Formula  Space group  Method  Estimated minimum direct band gap [eV]
Bi2CeTl2Se6  #12  ML-r2SCAN+rVV10  0.8
monoclinic NaMoSi$_{2}$O$_{6}$  C2/c  ML-r2SCAN+U  3.8
monoclinic CaInRhS$_{4}$  P2$_{1}$/m  ML-r²SCAN  1.3
rhombohedral MgGe$_{3}$S$_{6}$  R3  ML-HSE  1.7
triclinic CuC$_{5}$NH$_{3}$F$_{4}$  P$\bar{1}$  ML-HSE  4.1
monoclinic BiSnSe$_{2}$I  C2  ML-r2SCAN+rVV10  0.8
monoclinic Sr$_{2}$CrF$_{8}$  C2/m  ML-r2SCAN+U+rVV10  1.1
tetragonal BaPdSnS$_{4}$  I4/mcm  ML-HSE06+D3  2.6
monoclinic Zn$_{5}$Cr$_{3}$SiO$_{16}$  C2/m  ML-r2SCANh  3.2
trigonal NiSiTeO$_{6}$  P312  ML-r2SCAN+U  3.6
monoclinic Rb$_{2}$GaAlTe$_{4}$  C2/c  ML-HSE  2.3
monoclinic Na$_{5}$GaSi$_{2}$O$_{8}$  C2  ML-r2SCAN+U  4.3
CaHf2Co2TeO6  P63mc  ML-r2SCAN+U  1.6
monoclinic CuYNiTaO$_{6}$  Pc  ML-r2SCAN+U  1.8
cubic PdHg$_{3}$F$_{8}$  Pm$\bar{3}$m  ML-r²SCAN  0.7
monoclinic C$_{12}$H$_{10}$N$_{2}$O$_{4}$TeCo  Cm  ML-r2SCAN+rVV10  1.7